{"formula": "Sr2MgZn3", "sg": "No. 69", "xc": "ML-r2SCAN meta-GGA", "⟨ε2^inter⟩ (800–2500 nm)": 28.2}
{"formula": "Mg2MnRh9", "sg": "No. 123", "xc": "ML-r2SCAN meta-GGA", "energy of the lowest-lying plasmon [eV]": 12.8}